These calculated values have been blurred a little, so none is exact

approximate HSE run on 4H-silicon carbide, (Oᵢ + Mg(Si)) complex finished: pairing energy (p-type limit, E_F = E_v, positive = bound) = 1.27 eV